Crystal, Space group, Functional, Universal anisotropic index
BaB2, I41/amd, ML-DFT (r2SCAN), 3.0
NiZn2, Pnma, ML-DFT (r2SCAN), 1.89
AgAl5, I4/mcm, ML-DFT (r2SCAN), 0.224
Zr2As3PtSi4, I4/mcm, ML-DFT (r2SCAN), 0.36
Cu2MgGeTe3S, Cm, ML-r2SCAN+rVV10, 0.91
ZrTi2CuRhS5, P-4m2, ML-DFT (r2SCAN), 0.61
HfSc4Mn4Ir2Pd6, Cm, ML-DFT (r2SCAN), 0.69
Ba2Ni2P2N, C2/m, ML-DFT (r2SCAN), 0.63
CuMg3Ti2S8, Imm2, ML-DFT (r2SCAN), 0.71
Ba5Nb5Ga4Si6Rh5, Pnma, ML-DFT (r2SCAN), 0.42
YHfIn6, P4/mmm, ML-DFT (r2SCAN), 0.074
Sr2Ni2Ge, R-3m, ML-DFT (r2SCAN), 7.6
Ca3Y5Te6Au2F15, I4mm, ML-DFT (r2SCAN), 1.57
Sc2GaAs, P63/mmc, ML-DFT (r2SCAN), 0.47
Sr6Sc3Ti6Pt17, Imm2, ML-DFT (r2SCAN), 0.30
ordered Fe2SiAs0.5P0.5, Pmmn, ML-DFT (r2SCAN), 0.281